Crystal, Space group, Functional, Formation energy [eV per atom]
EuY₁₇Ga₅ZrO₃₆, Cmc2₁, ML-r²SCAN, -3.49
ScZr₄Ru, C2/m, ML-r²SCAN, -0.22
In3S, Imma, ML-r2SCAN+rVV10, -0.30
Si₃Se₂S₂, C2/m, ML-optB86b-vdW, -0.37
La₃Rh₂Pt, Pnma, ML-r²SCAN, -0.92
Mg2Mn8TlBr16Cl6, P1, ML-r2SCAN+U+rVV10, -1.39
ScIr₂Rh₆, C2/m, ML-r²SCAN, -0.28
TlHgCdInS₄, P-1, ML-r2SCAN+rVV10, -0.57
Cu₈ZnAl₂, P-1, ML-r²SCAN, -0.14
LiBiSeS, R3m, ML-r²SCAN, -0.83
Tl₄ZrS₄, P-42₁c, ML-r²SCAN, -0.86
Mn6In8Rh13Au5, Cmmm, ML-r²SCAN, -0.43
Zn₃CdNi₈Pt₃Rh, P3m1, ML-r²SCAN, -0.15
Lu₂ScAl₅O₁₂, I4₁/acd, ML-r²SCAN, -3.54
Te₇C₃OI₆, Pmm2, ML-r2SCAN+rVV10, 0.04
CaMgIn₄Sn₂O₁₂, P1, ML-r2SCAN+rVV10, -2.16
BaMo₂O₆, P4/mmm, ML-r²SCAN, -2.44
K₂Li₄I₃Cl₃, Pn-3m, ML-r2SCAN+rVV10, -1.79
FeCrO6, C2, ML-r2SCAN+rVV10, -1.31
Na3AsSe3S, Pnma, ML-r2SCAN+rVV10, -0.84
Sb₂Co₉Ga, P4/mmm, ML-r²SCAN, 0.10
Y₈As₃PS₄, R-3m, ML-r²SCAN, -2.09
PoSi₃O₈, P3₂21, ML-HSE06, -2.40
K3Au2, P42/mnm, ML-r²SCAN, -0.24